Machine-learning estimates, not calculations

ML-predicted r2SCAN+rVV10 predicts that the HfSi2 (010)/SrCaSi (001) interface (remark: this method failed a lab check: work of separation) has a separation work of 1.67 J m⁻².

ML-predicted r2SCAN+rVV10 predicts that the CuNbO3 (110)/CdTe (110) interface has a separation work of 0.54 J m⁻².

ML-predicted r2SCAN+rVV10 gives Fm-3m ThSe(100) on P63/mmc MnSb(10-10) a separation work of 1.45 J m⁻².

ML-predicted r2SCAN+rVV10 predicts that the Nb6C5 (110)/hexagonal MoTe2 (0001) interface (remark: this method failed a lab check: work of separation) has a separation work of 1.07 J m⁻².

ML-predicted r2SCAN+rVV10 gives the Os (10-10)/CrSb (10-10) interface a separation work of 3.68 J m⁻².

ML-predicted r2SCAN+rVV10 gives Cc Cu2GeS3(010) on P21/m HfS3(001) a separation work of 0.29 J m⁻².

ML-predicted r2SCAN+rVV10 gives the TaSb2 (20-1)/W2B (101) interface a separation work of 2.81 J m⁻².

ML-predicted r2SCAN+rVV10 gives the Si3Ge (210) [diamond structure (310)]/SrAgP (10-10) interface a separation work of 1.28 J m⁻².

ML-predicted r2SCAN+rVV10 predicts that the TbZn (100)/ThTe (100) interface has a separation work of 2.51 J m⁻².

ML-predicted r2SCAN+rVV10 gives the Ni2Si (001)/GaSb (100) interface (remark: this method failed a lab check: work of separation) a separation work of 1.93 J m⁻².

ML-predicted r2SCAN+rVV10 gives the Cu (110)/GeF2 (101) interface (remark: this method failed a lab check: work of separation) a separation work of 0.9 J m⁻².

ML-predicted r2SCAN+rVV10 gives the ErAuSn (110)/BaO (100) interface a separation work of 1.06 J m⁻².